Machine-learning estimates, not calculations

wurtzite gallium mononitride [No. 186], vacancy-assisted diffusion of substitutional K on Ga sites, net charge -5; estimated HSE06; migration barrier: 2.48 eV
beta-trisilicon tetranitride, pair made of Ga on the Si site and an O interstitial (Ga_{Si}–O_{i}); ML-predicted HSE06; association energy for Ga_{Si}× + O_{i}• ⇌ (Ga_{Si}–O_{i})• (isolated defects minus complex): 0.63 eV
zinc blende ZnTe [No. 216], migration of the Ru interstitial, doubly positive; surrogate HSE06; migration barrier: 1.09 eV
rutile SnO2 [P42/mnm], interstitial Cr next to interstitial F; ML-HSE06; association energy for p-type limit, EF = Ev (isolated defects minus complex): 0.17 eV
orthorhombic HfO2 (hafnium(IV) oxide) [No. 29], pair made of a missing Hf atom and a Mn interstitial (v_{Hf}–Mn_{i}); ML-predicted HSE06; association energy for v_{Hf}′′′′ + Mn_{i}••• ⇌ (v_{Hf}–Mn_{i})′ (isolated defects minus complex): 5.07 eV
zinc-blende GaP [F-43m], Hf on Ga's site next to interstitial F; estimated HSE06; association energy for EF = Ev + Eg/2 (isolated defects minus complex): 0.8 eV
rhombohedral lanthanum aluminium oxide [No. 167], pair made of Ge on the La site and In on the Al site (GeLa–InAl); ML-HSE06 (remark: shallow levels aren't counted); E(1-/3-) - E_VBM: 4.95 eV
2H-aluminium nitride, pair made of Be on the Al site and a Fe interstitial (Be_{Al}–Fe_{i}); estimated HSE06; association energy for Be_{Al}′ + Fe_{i}• ⇌ (Be_{Al}–Fe_{i})× (isolated defects minus complex): 1.27 eV
3C-carborundum [No. 216], migration of the N interstitial, singly negative; ML-estimated r2SCAN; migration barrier: 2.34 eV
ZrO2 [P42/nmc], Cr migration by the interstitial mechanism, tetragonal, charge +1; ML-estimated HSE06; migration barrier: 2.2 eV
zinc blende ZnS [No. 216], migration of the Li interstitial, singly positive; ML-r2SCAN; migration barrier: 0.59 eV
InGaZnO4 [P2/m], Ge on In's site next to W on In's site, an ordered alloy; estimated HSE06; association energy for neutral pair from neutral constituents (isolated defects minus complex): -0.32 eV